Properties predicted by machine learning for known or invented materials (not first-principles results).

glassy aluminum-carbon-nitrogen (29 at.% Al, 58 at.% C and 13 at.% N, 2.801 g/cc) | ML-r2SCAN+rVV10 (remark: a learned potential made the glass) | formation energy: 0.0 eV/atom
glassy Si33.6Zr3.7O38.9N23.8 | ML-r2SCAN+rVV10 (remark: a learned potential made the glass) | formation energy: -2.2 eV/atom
glassy Na-Si-O (cation ratio Na:Si = 66:34) | ML-r2SCAN+rVV10 (remark: a learned potential made the glass) | formation energy: -2.5 eV/atom
glassy Zr-K-O (cation ratio Zr:K = 75:25) | ML-r2SCAN+rVV10 (remark: a learned potential made the glass) | formation energy: -3.4 eV/atom
melt-quenched amorphous lanthanum-tungsten (89 at.% La and 11 at.% W, 2.246 g/cc) | ML-r2SCAN+rVV10 (remark: a learned potential made the glass) | formation energy: 0.2 eV/atom
glassy barium-tellurium-sulfur (27 at.% Ba, 52 at.% Te and 21 at.% S) | ML-r2SCAN+rVV10 (remark: a learned potential made the glass) | formation energy: -0.8 eV/atom
amorphous Pb85Si15 oxide | ML-r2SCAN+rVV10 (remark: a learned potential made the glass) | formation energy: -1.6 eV/atom
glassy Y20.4Si14.4Al5.2O45.6N14.4 | ML-r2SCAN+rVV10 (remark: a learned potential made the glass) | formation energy: -3.0 eV/atom
melt-quenched amorphous tungsten-nickel (91 at.% W and 9 at.% Ni) | ML-r2SCAN (remark: a learned potential made the glass) | formation energy: 0.4 eV/atom
glassy Ta-Bi-O (cation ratio Ta:Bi = 60:40) | ML-r2SCAN+rVV10 (remark: a learned potential made the glass) | formation energy: -2.5 eV/atom
amorphous La54Si46 oxide | ML-r2SCAN+rVV10 (remark: a learned potential made the glass) | formation energy: -3.5 eV/atom
melt-quenched amorphous cobalt-titanium-iron (76 at.% Co, 14 at.% Ti and 10 at.% Fe) | ML-r2SCAN (remark: a learned potential made the glass) | formation energy: 0.0 eV/atom